Surrogate-model predictions for real and hypothetical materials (not simulated directly)

- rhombohedral InNbO3 [R3c, no. 161]: ML-r2SCAN shear modulus 31.0 GPa
- triclinic Ca4GeN4 [P-1, no. 2]: ML-r2SCAN estimated band gap 1.82 eV
- monoclinic Hf9Sn3Pb4O32 [P2, no. 3]: ML-HSE06 (remark: without LO-TO splitting) top optical phonon 761 cm⁻¹
- tetragonal AgAlI4 [P-42c, no. 112], tellurium at the iodine position: an ML model of the study of a defect (r²SCAN+rVV10, against HSE06's band edges) (remark: further charges may be stable) defect's formation energy in mid-gap, under the growth that favours it 0.91 eV